{"formula": "La5MnOs3O16(010)", "sg": "P-1, #2", "case": "from the bulk band edges", "xc": "ML-r2SCAN+U", "conduction band minimum below the vacuum level [eV]": 4.22}
{"formula": "CaZn2N2", "sg": "P-3m1", "case": "(0001) surface, from the bulk band edges", "xc": "ML-r²SCAN", "conduction band minimum below the vacuum level [eV]": 2.76}
{"formula": "HgCdSe2(110)", "sg": "Pna21, #33", "case": "from the bulk band edges", "xc": "ML-r2SCAN+rVV10", "conduction band minimum below the vacuum level [eV]": 5.45}
{"formula": "ScOF(111)", "sg": "Fddd, #70", "case": "from the bulk band edges", "xc": "ML-HSE06", "conduction band minimum below the vacuum level [eV]": 1.78}
{"formula": "CuGa2O(SeO3)3", "sg": "Pmna", "case": "(100) surface, from the bulk band edges", "xc": "ML-HSE06", "conduction band minimum below the vacuum level [eV]": 4.72}
{"formula": "SrGeN2(101)", "sg": "I-42d, #122", "case": "from the bulk band edges", "xc": "ML-HSE06", "conduction band minimum below the vacuum level [eV]": -0.24}
{"formula": "Rb3SbO3", "sg": "P213", "case": "(100) surface, from the bulk band edges", "xc": "ML-r2SCAN+rVV10", "conduction band minimum below the vacuum level [eV]": -0.12}
{"formula": "Co3(LuO3)2(201)", "sg": "Pnnm, #58", "case": "from the bulk band edges", "xc": "ML-HSE06", "conduction band minimum below the vacuum level [eV]": 2.14}